Estimates from a network trained on simulations for real and hypothetical materials (not calculations):

ML-r2SCAN with HSE06's shift predicts that a-Hf–Al–Ca–O–N (30.1 at.% Hf, 6.9 at.% Al, 3.7 at.% Ca, 29.7 at.% O and 29.7 at.% N) (remark: a learned potential made the glass; this method failed a lab check) has a predicted E_Tauc of 3.36 eV.

ML-r2SCAN with HSE06's shift gives a-GeAsTeSe (atomic ratio Ge:As:Te:Se = 23:30:31:16) (remark: a learned potential made the glass; this method failed a lab check) a predicted E_Tauc of 0.78 eV.

ML-r2SCAN with HSE06's shift predicts that a-Al13.4Ta12.6Sr11.2O62.8 (remark: a learned potential made the glass; this method failed a lab check) has a predicted E_Tauc of 5.25 eV.

ML-r2SCAN with HSE06's shift predicts that a-SbTeS (atomic ratio Sb:Te:S = 25:15:60) (remark: a learned potential made the glass; this method failed a lab check) has a predicted E_Tauc of 1.23 eV.

ML-r2SCAN with HSE06's shift predicts that amorphous Co82Ca11Al7 oxide (remark: a learned potential made the glass; this method failed a lab check) has a predicted E_Tauc of 3.70 eV.

ML-r2SCAN with HSE06's shift gives a-Hf26.5La4.1Si3.4O66 (remark: a learned potential made the glass; this method failed a lab check) a predicted E_Tauc of 5.62 eV.

ML-r2SCAN with HSE06's shift predicts that amorphous Ga25In48S27 (remark: a learned potential made the glass; this method failed a lab check) has a predicted E_Tauc of 0.53 eV.

ML-r2SCAN with HSE06's shift gives a-GeTeS (atomic ratio Ge:Te:S = 25:18:57) (remark: a learned potential made the glass; this method failed a lab check) a predicted E_Tauc of 1.53 eV.